Machine-learning estimates, not calculations

crystal  functional  remark  result
WC-type ZrTe(10-11)/cubic LaMg(111)  ML-predicted r²SCAN+rVV10  -  work of separation (WoS) 1.86 J/m2
C15 YNi2(111)/cubic LaMg(111)  ML-predicted r²SCAN+rVV10  -  work of separation (WoS) 2.58 J/m2
I-42d CuAlSe2(101) on I-42d ZnGeP2(101)  ML-predicted r²SCAN+rVV10  -  work of separation (WoS) 1.37 J/m2
monoclinic TaON(100)/cubic Rb2TeCl6(100)  ML-predicted r²SCAN+rVV10  -  work of separation (WoS) 0.42 J/m2
orthorhombic TiSi(210)/cubic NbC(100)  ML-predicted r²SCAN+rVV10  -  work of separation (WoS) 1.92 J/m2
orthorhombic BaCeO3(001)/chalcopyrite ZnSnSb2(110)  ML-predicted r²SCAN+rVV10  -  work of separation (WoS) 1.15 J/m2
fcc Pd(111)/orthorhombic Ag2BaSnS4(010)  ML-predicted r²SCAN+rVV10  this method failed a lab check: work of separation  work of separation (WoS) 1.71 J/m2
hexagonal BN(0001)/tetragonal PdS(001)  ML-predicted r²SCAN+rVV10  -  work of separation (WoS) 0.42 J/m2
Pnma GdScO3(100) on Pnma CaSnO3(001)  ML-predicted r²SCAN+rVV10  -  work of separation (WoS) 3.04 J/m2
Cr(110)/Mo2B(101)  ML-predicted r²SCAN+rVV10  this method has passed no lab check, and failed one on pairs that react  interfacial cleavage energy 4.3 J/m2
bcc Nb(110)/tetragonal BaTiO3(100)  ML-predicted r²SCAN+rVV10  this method failed a lab check: work of separation  work of separation (WoS) 2.78 J/m2
cubic V3Sn(100)/tetragonal TiAl3(001)  ML-predicted r²SCAN+rVV10  -  work of separation (WoS) 3.24 J/m2